These calculated values have been blurred a little, so none is exact.

Estimated lowest energy found relative to the nearest pair (charge +4, 4.56 Å apart) for the (Si_Zn–Sn_Zn) defect complex in wurtzite zinc monoxide (P6_3mc) (remark: Si_Zn–Sn_Zn(+4) may not be converged) (approximate r2SCAN): about -0.2 eV.
The approximate r2SCAN+rVV10 with HSE06 band edges result for the conduction offset (film less substrate) of trigonal hafnium disulfide (0001) deposited on cubic aluminum antimonide (110) is about -1.0 eV.
The approximate r2SCAN value of the migration barrier (in all three dimensions) for oxygen-vacancy-assisted migration of oxygen-site sulfur in rocksalt magnesium monoxide (doubly positive) is about 2.8 eV.
With approximate HSE06, the binding energy (positive if they attract) (between neutral defects) for C on O's site next to Si on Zr's site in monoclinic ZrO2 (P21/c) is about 1.98 eV.
System: the (Al_Si–H_i) defect complex in zircon (ZrSiO4); functional: approximate HSE06; binding energy (positive if they attract) (between neutral defects): about 6.52 eV.
Entry for titanium-vacancy-assisted migration of titanium-site silver in hcp titanium: approximate r2SCAN vacancy formation energy = about 2.68 eV.
